Estimates, from a fitted model

For comparison, Si0.0576Sn0.0384Ge0.882Pb0.022 has an ML-estimated smallest direct gap of 0.61 eV.